Surrogate-model predictions

According to ML-predicted r2SCAN+rVV10, Re(0001) on RhSi(110) (FeSi structure) (remark: this method has passed no lab check, and failed one on pairs that react) has a reversible work per unit area to separate the interface into two free surfaces of 3.81 J/m^2.

According to ML-predicted r2SCAN+rVV10, a film of tetragonal Nb3B2(100) on cubic ZnS(110) (remark: this method failed a lab check: work of separation) has a work per unit area to separate the interface into two free surfaces of 2.06 J/m^2.

At the ML-predicted r2SCAN+rVV10 level, I4/mmm In(101) on P63/mmc SrCuAs(0001) (remark: this method failed a lab check: work of separation) shows a work per unit area to separate the interface into two free surfaces of 1.16 J/m^2.

According to ML-predicted r2SCAN+rVV10, a film of orthorhombic Ir3Si4(100) on orthorhombic Ge2ON2(110) (remark: this method failed a lab check: work of separation) has a work per unit area to separate the interface into two free surfaces of 2.35 J/m^2.

According to ML-predicted r2SCAN+rVV10, a film of tetragonal MnPt(001) on cubic SrHg(100) has a work per unit area to separate the interface into two free surfaces of 2.61 J/m^2.

According to ML-predicted r2SCAN+rVV10, a film of rhombohedral As(0001) on tetragonal TeO2(110) (remark: this method failed a lab check: work of separation) has a work per unit area to separate the interface into two free surfaces of 0.26 J/m^2.

According to ML-predicted r2SCAN+rVV10, a film of hexagonal Ta4AlC3(0001) on cubic Cu3Au(110) has a work per unit area to separate the interface into two free surfaces of 3.79 J/m^2.

At the ML-predicted r2SCAN+rVV10 level, a film of orthorhombic Ir3Si4(100) on tetragonal CaZnF4(001) (remark: this method failed a lab check: work of separation) shows a work per unit area to separate the interface into two free surfaces of 1.09 J/m^2.

At the ML-predicted r2SCAN+rVV10 level, a film of cubic FeRh(110) on cubic Cs(111) shows a work per unit area to separate the interface into two free surfaces of 0.82 J/m^2.

At the ML-predicted r2SCAN+rVV10 level, a film of cubic SrF2(110) on tetragonal K2MgH4(001) shows a work per unit area to separate the interface into two free surfaces of 0.57 J/m^2.

At the ML-predicted r2SCAN+rVV10 level, a film of orthorhombic SrSnO3(010) on hexagonal CuScO2(11-22) shows a work per unit area to separate the interface into two free surfaces of 2.23 J/m^2.

According to ML-predicted r2SCAN+rVV10, a film of tetragonal ZrAl3(001) on cubic Ca(110) has a work per unit area to separate the interface into two free surfaces of 1.65 J/m^2.